Neural-network predictions for materials that may not exist:

an ML model of a dielectric-dependent hybrid with spin–orbit coupling run on β-Ga2O3/β-(AlxGa1−x)2O3 (x = 0.75) (substrate: β-Ga2O3(010)) (remark: this method failed a lab check) finished: CBM of β-Al1.5Ga0.5O3 relative to β-Ga2O3 = 1.5 eV
an ML model of a dielectric-dependent hybrid with spin–orbit coupling run on SrSnO3/KTa0.75Nb0.25O3 on KTa0.75Nb0.25O3(001) (remark: this method failed a lab check) finished: CBM of KTa0.75Nb0.25O3 relative to SrSnO3 = -0.5 eV
an ML model of a dielectric-dependent hybrid with spin–orbit coupling run on β-Al1.25In0.25Ga0.5O3/β-AlInxGa1−xO3 (x = 0.25) (substrate: β-Ga2O3(010)) (remark: this method failed a lab check) finished: CBM of β-AlIn0.25Ga0.75O3 relative to β-Al1.25In0.25Ga0.5O3 = -0.1 eV
an ML model of a dielectric-dependent hybrid with spin–orbit coupling run on YScO3/Ca0.5Pb0.5ZrO3 on Sr0.5Pb0.5SnO3(001) (remark: this method failed a lab check) finished: CBM of Ca0.5Pb0.5ZrO3 relative to YScO3 = -1.2 eV
an ML model of a dielectric-dependent hybrid with spin–orbit coupling run on β-Al0.75In0.5Ga0.75O3/β-Al1.25In0.5Ga0.25O3 (substrate: β-Al1.25In0.25Ga0.5O3(010)) (remark: this method failed a lab check) finished: CBM of β-Al1.25In0.5Ga0.25O3 relative to β-Al0.75In0.5Ga0.75O3 = 0.5 eV
an ML model of a dielectric-dependent hybrid with spin–orbit coupling run on β-Al1.25Ga0.75O3/β-Al1.5In0.25Ga0.25O3 on β-Al0.75Ga1.25O3(−201) (remark: this method failed a lab check) finished: CBM of β-Al1.5In0.25Ga0.25O3 relative to β-Al1.25Ga0.75O3 = -0.1 eV
an ML model of a dielectric-dependent hybrid with spin–orbit coupling run on β-(AlxGa1−x)2O3 (x = 0.125)/β-AlxIn1−xGaO3 (x = 0.5) (substrate: β-Ga2O3(010)) (remark: this method failed a lab check) finished: CBM of β-Al0.5In0.5GaO3 relative to β-Al0.25Ga1.75O3 = -0.4 eV
an ML model of a dielectric-dependent hybrid with spin–orbit coupling run on KxNa1−xTaO3 (x = 0.5)/AgTaO3 (substrate: KTaO3(001)) (remark: this method failed a lab check) finished: CBM of AgTaO3 relative to K0.5Na0.5TaO3 = 0.1 eV
an ML model of a dielectric-dependent hybrid with spin–orbit coupling run on β-Al0.25In0.5Ga1.25O3/β-(AlxGa1−x)2O3 (x = 0.125) (substrate: β-Al0.5Ga1.5O3(010)) (remark: this method failed a lab check) finished: CBM of β-Al0.25Ga1.75O3 relative to β-Al0.25In0.5Ga1.25O3 = 0.6 eV
an ML model of a dielectric-dependent hybrid with spin–orbit coupling run on NaTa0.25Nb0.75O3/LaGa0.5In0.5O3 on GdScO3(001) (remark: this method failed a lab check) finished: CBM of LaGa0.5In0.5O3 relative to NaTa0.25Nb0.75O3 = 2.0 eV
an ML model of a dielectric-dependent hybrid with spin–orbit coupling run on La0.5Bi0.5Al0.25Sc0.75O3/BaxPb1−xTiO3 (x = 0.5) (substrate: SrTiO3(001)) (remark: this method failed a lab check) finished: CBM of Ba0.5Pb0.5TiO3 relative to La0.5Bi0.5Al0.25Sc0.75O3 = -1.2 eV
an ML model of a dielectric-dependent hybrid with spin–orbit coupling run on PbTiO3/LaGaO3 on Ca0.5Pb0.5Zr0.5Ge0.5O3(001) (remark: this method failed a lab check) finished: CBM of LaGaO3 relative to PbTiO3 = 2.1 eV
an ML model of a dielectric-dependent hybrid with spin–orbit coupling run on KxAg1−xTaO3 (x = 0.5)/NaTaO3 (substrate: PbHfO3(001)) (remark: this method failed a lab check) finished: CBM of NaTaO3 relative to K0.5Ag0.5TaO3 = 0.1 eV
an ML model of a dielectric-dependent hybrid with spin–orbit coupling run on β-(InxGa1−x)2O3 (x = 0.25)/β-(InxGa1−x)2O3 (x = 0.125) (substrate: β-Al0.5In0.5GaO3(010)) (remark: this method failed a lab check) finished: CBM of β-In0.25Ga1.75O3 relative to β-In0.5Ga1.5O3 = 0.2 eV
an ML model of a dielectric-dependent hybrid with spin–orbit coupling run on β-Al1.25Ga0.75O3/β-Al1.25In0.5Ga0.25O3 on β-Ga2O3(001) (remark: this method failed a lab check) finished: CBM of β-Al1.25In0.5Ga0.25O3 relative to β-Al1.25Ga0.75O3 = -0.6 eV
an ML model of a dielectric-dependent hybrid with spin–orbit coupling run on β-AlInxGa1−xO3 (x = 0.25)/β-AlxIn1−xGaO3 (x = 0.5) (substrate: β-Al0.75In0.25GaO3(010)) (remark: this method failed a lab check) finished: CBM of β-Al0.5In0.5GaO3 relative to β-AlIn0.25Ga0.75O3 = -0.7 eV
an ML model of a dielectric-dependent hybrid with spin–orbit coupling run on β-AlxIn1−xGaO3 (x = 0.75)/β-AlGaO3 (substrate: β-Al1.25Ga0.75O3(010)) (remark: this method failed a lab check) finished: CBM of β-AlGaO3 relative to β-Al0.75In0.25GaO3 = 0.7 eV
an ML model of a dielectric-dependent hybrid with spin–orbit coupling run on AgNbO3/PbZrO3 (substrate: SrSnO3(001)) (remark: this method failed a lab check) finished: CBM of PbZrO3 relative to AgNbO3 = 1.2 eV
an ML model of a dielectric-dependent hybrid with spin–orbit coupling run on NaNbO3/AgTaO3 (substrate: KTaO3(001)) (remark: this method failed a lab check) finished: CBM of AgTaO3 relative to NaNbO3 = 0.6 eV
an ML model of a dielectric-dependent hybrid with spin–orbit coupling run on SrTiO3/LaAlxSc1−xO3 (x = 0.25) (substrate: GdScO3(001)) (remark: this method failed a lab check) finished: CBM of LaAl0.25Sc0.75O3 relative to SrTiO3 = 2.6 eV
an ML model of a dielectric-dependent hybrid with spin–orbit coupling run on PbSnO3/BiYO3 (substrate: PrScO3(001)) (remark: this method failed a lab check) finished: CBM of BiYO3 relative to PbSnO3 = 1.1 eV
an ML model of a dielectric-dependent hybrid with spin–orbit coupling run on NaSbO3/SrHfO3 on SrTiO3(001) (remark: this method failed a lab check) finished: CBM of SrHfO3 relative to NaSbO3 = 3.5 eV
an ML model of a dielectric-dependent hybrid with spin–orbit coupling run on NaSbO3/BaxCa1−xZrO3 (x = 0.5) (substrate: PrScO3(001)) (remark: this method failed a lab check) finished: CBM of Ba0.5Ca0.5ZrO3 relative to NaSbO3 = 2.9 eV
an ML model of a dielectric-dependent hybrid with spin–orbit coupling run on SrxCa1−xSnO3 (x = 0.5)/NaSbO3 (substrate: GdScO3(001)) (remark: this method failed a lab check) finished: CBM of NaSbO3 relative to Sr0.5Ca0.5SnO3 = -1.7 eV
an ML model of a dielectric-dependent hybrid with spin–orbit coupling run on β-(InxGa1−x)2O3 (x = 0.125)/β-(AlxGa1−x)2O3 (x = 0.625) (substrate: β-In0.25Ga1.75O3(001)) (remark: this method failed a lab check) finished: CBM of β-Al1.25Ga0.75O3 relative to β-In0.25Ga1.75O3 = 1.1 eV
an ML model of a dielectric-dependent hybrid with spin–orbit coupling run on KTaO3/CaTiO3 (substrate: SrTiO3(001)) (remark: this method failed a lab check) finished: CBM of CaTiO3 relative to KTaO3 = 0.3 eV
an ML model of a dielectric-dependent hybrid with spin–orbit coupling run on SrHfxTi1−xO3 (x = 0.25)/LaAlxGa1−xO3 (x = 0.5) (substrate: Sr0.5Pb0.5Sn0.25Ti0.75O3(001)) (remark: this method failed a lab check) finished: CBM of LaAl0.5Ga0.5O3 relative to SrHf0.25Ti0.75O3 = 1.8 eV
an ML model of a dielectric-dependent hybrid with spin–orbit coupling run on β-(InxGa1−x)2O3 (x = 0.125)/β-(AlxGa1−x)2O3 (x = 0.375) (substrate: β-Al0.75Ga1.25O3(001)) (remark: this method failed a lab check) finished: CBM of β-Al0.75Ga1.25O3 relative to β-In0.25Ga1.75O3 = 0.9 eV
an ML model of a dielectric-dependent hybrid with spin–orbit coupling run on β-(AlxGa1−x)2O3 (x = 0.75)/β-(AlxGa1−x)2O3 (x = 0.625) (substrate: β-Ga2O3(001)) (remark: this method failed a lab check) finished: CBM of β-Al1.25Ga0.75O3 relative to β-Al1.5Ga0.5O3 = -0.2 eV
an ML model of a dielectric-dependent hybrid with spin–orbit coupling run on KTaO3/Sr0.5Pb0.5Sn0.75Ge0.25O3 (substrate: SrTiO3(001)) (remark: this method failed a lab check) finished: CBM of Sr0.5Pb0.5Sn0.75Ge0.25O3 relative to KTaO3 = 0.0 eV
an ML model of a dielectric-dependent hybrid with spin–orbit coupling run on BiGaO3/SrZrO3 (substrate: PbZrO3(001)) (remark: this method failed a lab check) finished: CBM of SrZrO3 relative to BiGaO3 = 1.9 eV
an ML model of a dielectric-dependent hybrid with spin–orbit coupling run on β-AlxIn1−xGaO3 (x = 0.75)/β-Al0.5In0.25Ga1.25O3 (substrate: β-AlIn0.25Ga0.75O3(−201)) (remark: this method failed a lab check) finished: CBM of β-Al0.5In0.25Ga1.25O3 relative to β-Al0.75In0.25GaO3 = -0.2 eV